Rough figures, taken from calculations and perturbed at random.

Approximate HSE06 puts the E_seg (from bulk Si) for Na as an interstitial at the interface of Si0.75Ge0.25 on Si(001) (1.69×10¹⁴ per cm²) (remark: the alloy is an ordered stand-in) at -0.16 eV.
With the approximate HSE06 functional, the trap level E_t − E_v (3+/4+) for a N atom occupying an O lattice site complexed with an In atom occupying a Hf lattice site in baddeleyite-type HfO2 works out to 0.5 eV.
The binding energy of the complex for Sr_{Zr}′′ + Ta_{Zr}^{×} -> (Sr_{Zr}-Ta_{Zr})′′ (energy cost of separating the pair) that approximate PBE0 assigns to a Ta atom occupying a Zr lattice site complexed with a Sr atom occupying a Zr lattice site in monoclinic O2Zr is 0.08 eV.
Evaluating the E_seg per defect for a Σ3(112) grain boundary in Ir with B in hole 1 and S for its roomy atom and Si for its tight atom with approximate r²SCAN (VASP, on a learned potential's structure, mesh ang: 32) gives about -1.42 eV.
If approximate r²SCAN (Ansatz, on VASP's structure) is used for As in a void of the film (site 1, with 1 Ti, 3 Ge and 4 Si as neighbours) at a contact of amorphous Ti0.50(Si,Ge)0.50 on Si0.5Ge0.5, sample 14, the resulting segregation energy ΔE_seg vs. bulk is about 1.8 eV.
We consider diffusion of the Ge_{Pt}-V_{Pt} complex in fcc Pt (Fm-3m), for which the approximate r²SCAN diffusional activation energy is about 0.99 eV.
Turning to a Hf atom occupying an Al lattice site complexed with a Be atom occupying an Al lattice site in 2H-AlN, the approximate PBE0 trap level E_t − E_v (0/+) amounts to about 1.05 eV.
As for a Zn atom occupying a Ga lattice site complexed with a Mg atom occupying a Ga lattice site in cubic GaP, the binding energy of the complex for E_F at midgap (energy cost of separating the pair) with approximate HSE06 comes out at about -0.30 eV.
Checked the approximate HSE06 metastable trap depth E_c − E_t (-/0) for the O vacancy complexed with a C atom occupying an O lattice site in o-HfO2 (Pca21) and got about 1.91 eV.
We consider Cd on Ga's site next to a vacancy of Ga in wurtzite GaN (P63mc) (remark: Cd_Ga–v_Ga(-4) may not be converged; Cd_Ga–v_Ga can rearrange into a lower defect), for which the approximate r²SCAN lowest energy found at a separation of 4.5 Å relative to the nearest-neighbor pair (charge state -4) is about -0.7 eV.
